ML estimates for known or invented materials (not simulated directly).

| Compound | Space group | Functional | Long-wavelength refractive index |
|---|---|---|---|
| InAlF4 | C2/c | ML-r²SCAN+rVV10 shifted to the HSE06 gap | 1.83 |